Surrogate-model predictions

P213 PtAl(110) on F-43m AlSb(110) | surrogate r2SCAN+rVV10 (remark: this method failed a lab check: work of separation) | work of separation per unit area: 1.8 J m-2
Os(0001) on ThO2(110) (fluorite structure) | surrogate r2SCAN+rVV10 (remark: this method failed a lab check: a work of adhesion's change between two substrates) | interface separation energy: 1.1 J m-2
trigonal TiSe₂ (0001) on an orthorhombic W₂C (101) substrate | surrogate r2SCAN+rVV10 | work of separation per unit area: 2.1 J m-2
Hf (0001)/Ti-terminated Ti₂GaC (0001) (211 MAX type) interface | surrogate r2SCAN+rVV10 (remark: this method has passed no lab check, and failed one on pairs that react) | interface separation energy: 4.2 J m-2
tetragonal MoO₂ (101) on a C15 MgCu₂ (111) substrate | surrogate r2SCAN+rVV10 | work of separation per unit area: 2.3 J m-2
Cmcm NiB(110) on Cmce LaOS(111) | surrogate r2SCAN+rVV10 (remark: this method failed a lab check: work of separation) | work of separation per unit area: 1.6 J m-2
cubic LaSb (100) on a tetragonal TiAl (001) substrate | surrogate r2SCAN+rVV10 | work of separation per unit area: 2.3 J m-2
fcc Ag (110) on a tetragonal Ta₂Si (112) substrate | surrogate r2SCAN+rVV10 | work of separation per unit area: 2.6 J m-2
L12 CuAu₃ (111) on a tetragonal Mo₅Si₃ (101) substrate | surrogate r2SCAN+rVV10 | work of separation per unit area: 3 J m-2
cuprite Cu₂O (111) on a rhombohedral RbDyO₂ (0001) substrate | surrogate r2SCAN+rVV10 | work of separation per unit area: 0.5 J m-2
Bi (0001)/SiO₂ (001) (α-cristobalite structure) interface | surrogate r2SCAN+rVV10 (remark: this method failed a lab check: a work of adhesion's change between two substrates) | interface separation energy: 0.6 J m-2
P6/mmm MgB2(10-11) on Im-3m Nb(111) | surrogate r2SCAN+rVV10 | work of separation per unit area: 3.4 J m-2
Pmc21 AlInN2(100) [wurtzite (11-20)] on Pn-3m Cu2O(111) | surrogate r2SCAN+rVV10 | work of separation per unit area: 1.8 J m-2
P6/mmm LaGa2(10-11) on I-42d ZnSnP2(101) | surrogate r2SCAN+rVV10 (remark: this method failed a lab check: work of separation) | work of separation per unit area: 1.5 J m-2
tetragonal PbTiO₃ (100) on a half-Heusler VFeSb (110) substrate | surrogate r2SCAN+rVV10 | work of separation per unit area: 1.6 J m-2
Fm-3m PtIn2(110) on Fm-3m TaN(100) | surrogate r2SCAN+rVV10 | work of separation per unit area: 1.7 J m-2